| compound | space group | method | plasma frequency ωp [eV] |
|---|---|---|---|
| RhPtBi4 | No. 14 | ML-r2SCAN+rVV10 | 3.5 |
| CrSiAl2 | No. 119 | ML-r²SCAN | 3.1 |
| HfTh6Ti2Al6 | No. 139 | ML-r²SCAN | 2.4 |
| BaFe2Ir4Pt3Rh8 | No. 5 | ML-r²SCAN | 2.8 |